Machine-learning estimates, not calculations

compound & method & remark & work of separation [J/m²] \\
\hline
SrTl (110) (Pm$\bar{3}$m)/Al (110) (Fm$\bar{3}$m) & ML-r2SCAN+rVV10 & - & 1.74 \\
YNi$_2$ (110) (Fd$\bar{3}$m)/ZrO$_2$ (110) (Pca2$_1$) & ML-r2SCAN+rVV10 & this method failed a lab check: work of separation & 2.62 \\
Ti$_4$O$_5$ (100) (I4/m)/TaAs$_2$ (10$\bar{1}$) (C2/m) & ML-r2SCAN+rVV10 & - & 2.09 \\
P6/mmm AlB2(10-11) on Fm-3m Na2Se(111) & ML-r2SCAN+rVV10 & this method failed a lab check: work of separation & 0.71 \\
Er (0001) (P6$_3$/mmc)/Bi$_2$Te$_2$S (0001) (R$\bar{3}$m) & ML-r2SCAN+rVV10 & this method failed a lab check: work of separation & 1.99 \\
FeB (110) (Pnma)/ScAl$_3$ (100) (Pm$\bar{3}$m) & ML-r2SCAN+rVV10 & - & 2.85 \\
P21/c XeF4(10-2) on R-3m NaLuS2(10-14) & ML-r2SCAN+rVV10 & - & 0.77 \\
MnSb (10$\bar{1}$1) (P6$_3$/mmc)/MgV$_2$O$_6$ (001) (C2/m) & ML-r2SCAN+rVV10 & this method failed a lab check: work of separation & 0.94 \\
I41/amd YSi2(001) on P-4m2 AlInAs2(100) [zincblende (110)] & ML-r2SCAN+rVV10 & this method failed a lab check: work of separation & 1.07 \\
Zr (0001) (P6$_3$/mmc)/HfS$_2$ (0001) (P$\bar{3}$m1) & ML-r2SCAN+rVV10 & this method failed a lab check: work of separation & 2.02 \\
HfPdSn (100) (F$\bar{4}$3m)/KHgF$_3$ (110) (Pm$\bar{3}$m) & ML-r2SCAN+rVV10 & - & 2.41 \\
WSi$_2$ (110) (I4/mmm)/HfMo$_2$ (100) (Fd$\bar{3}$m) & ML-r2SCAN+rVV10 & - & 4.46 \\
NdTe (100) (Fm$\bar{3}$m)/LaCuOS (001) (P4/nmm) & ML-r2SCAN+rVV10 & this method failed a lab check: work of separation & 1.33 \\
TiO$_2$ (101) (I4$_1$/amd)/NaTlO$_2$ (10$\bar{1}$4) (R$\bar{3}$m) & ML-r2SCAN+rVV10 & - & 0.63 \\
P63/mmc V2AlC(0001) on Fd-3m YRh2(111) & ML-r2SCAN+rVV10 & - & 3.52 \\
Rh (001)/TaN-terminated tungsten carbide-structured TaN (10$\bar{1}$1) interface & ML-r2SCAN+rVV10 & this method has passed no lab check, and failed one on pairs that react & 4.37 \\